Approximate values: calculated results with some random noise added.

Question: For the beryllium–vacancy pair moving on the aluminum sublattice in θ-aluminum(III) oxide (charge state -4) (remark: The guest and the vacancy have formal charges of one sign, so they may repel, and be kept together only by the definition), what is the upper-bound migration energy Em parallel to the (1 0 0) plane in approximate r²SCAN? Answer: about 3.20 eV.
With approximate r²SCAN, the upper-bound migration energy Em parallel to the (1 0 0) plane for P migration by the interstitial mechanism in Al2O3 (C2/m, θ-phase, charge +5) (remark: r2SCAN's barrier changed by +0.41 eV from the smaller supercell to the larger, so it may not be converged in the cell's size; In r2SCAN a form with the displaced host atom further from the guest, or the host further rearranged, lies up to 0.6 eV below the lowest compact form) is 2.94 eV.
If approximate r²SCAN is used for cobalt hopping between interstitial positions in orthorhombic yttrium(III) fluoride (charge state 0, unpaired electrons: 1), the resulting Em along [0 1 0] is about 0.4 eV.
The table lists the approximate r²SCAN bulk-to-interface segregation energy ΔE_seg (Si0.5Ge0.5 bulk reference) for interstitial O at the Si0.5Ge0.5/Ge(001) interface (0.78 × 10¹⁴ atoms per square centimeter) (remark: the alloy is an ordered stand-in) as about 0.0 eV.
Within approximate HSE06, the (-/+) CTL below the CBM for a defect pair of a phosphorus atom occupying a silicon lattice site and a zirconium atom occupying a silicon lattice site in α-quartz silicon(IV) oxide (remark: the host may rearrange around P_Si–Zr_Si(-1)) comes to about 1.75 eV.
This section concerns a (10-11) grain boundary in Ru with O in hole 2, whose segregation energy normalised per defect in approximate r2SCAN (Ansatz, on a learned potential's structure, grain ang: 14, mesh ang: 32) is about -1.18 eV.
Result for Si0.25Ge0.75/Si0.875Sn0.125 on Si0.25Ge0.75(001), approximate HSE06+SOC level, VBO (Si0.25Ge0.75 relative to Si0.875Sn0.125): -0.01 eV.
Our approximate HSE06 estimate of the metastable (0/+) CTL below the CBM for Ba on Hf's site next to F on O's site in monoclinic HfO2 (P21/c) (remark: the host may rearrange around Ba_Hf–F_O(+1)) is about 4.88 eV.
At the approximate r²SCAN level, the vacancy formation energy for the copper–vacancy pair moving on the titanium sublattice in hcp titanium is 2.1 eV.
For a defect pair of a sodium atom occupying a zinc lattice site and the zinc vacancy in zincite (zinc monoxide) (remark: the host may rearrange around Na_Zn–v_Zn(0)), the approximate r²SCAN metastable (-/0) CTL above the VBM is about 0.29 eV.
If you need the binding energy Eb for Fermi level at the conduction band minimum (positive means attraction) for a defect pair of an aluminum atom occupying a silicon lattice site and a fluorine atom occupying an oxygen lattice site in alpha-quartz silicon(IV) oxide (P3221, no. 154), approximate HSE06 gives -1.2 eV.
Approximate r2SCAN+rVV10 | Fm-3m Ag(110) on P21/m ZrS3(001) (remark: this method failed a lab check: work of separation) | ideal work of separation (W_sep) | 1.1 J/m2
Property: binding energy Eb for neutral pair from neutral constituents (positive means attraction); system: a defect pair of a substitutional aluminum impurity and a substitutional silicon impurity in cubic diamond (carbon); approximate HSE06 value: -1.27 eV.
The entry for a ZrSe3/PdSe2 van der Waals heterostructure (remark: this method failed a lab check: barrier for holes) records the approximate r2SCAN+rVV10 with HSE06 band edges VBO (PdSe2 relative to ZrSe3) as 0.33 eV.
